# A fitted model's guesses for real and hypothetical materials

compound & space group & functional & result \\
\hline
calcium nickel titanium oxide (CaNiTiO4) & Imma, orthorhombic & ML-r²SCAN+U and HSE06 & double refraction 0.157 \\
KBO2 & R-3m & ML-r²SCAN shifted to the HSE06 gap & absorption threshold for vertical transitions at α = 10 μm⁻¹ 8.28 eV \\
Cs-Ni-Hf compound Cs4Ni4Hf3 & Cmcm, orthorhombic & ML-r2SCAN & DOS at the Fermi level 0.61 per eV per atom \\
LaAsTe & P4/nmm, tetragonal & ML-r²SCAN+rVV10 & width of the energy range where the principal components of Re ε differ in sign 1.186 eV \\
strontium magnesium germanide (Sr2Mg5Ge5) & Pmmm, orthorhombic & ML-r2SCAN & ρ0λ along the best axis 16.6 ×10⁻¹⁶ Ω m² \\
In-Ni-Al compound InNi6Al4 & P-42_1m, tetragonal & ML-r2SCAN & bulk modulus B 166 GPa \\
Zn2GeTe4 & I-42m, tetragonal & ML-r²SCAN+rVV10 & me* in the ab plane 0.41 m_0 \\
Ru2CaGeSi & I4mm, tetragonal & ML-r2SCAN & second-order elastic constant C11 221 GPa \\